Machine-learning estimates, not calculations

When a complex of Al in place of one Ga atom and an As_Ga substitution in cubic GaAs is calculated with ML-estimated HSE06, the binding energy (positive if they attract) (Fermi level at mid-gap) is 0.03 eV.
We ran ML-predicted HSE06 on a missing Ga atom beside Se in place of one P atom in zinc-blende GaP (remark: shallow levels aren't counted) and found that its -1/-2 level relative to the VBM is 0.78 eV.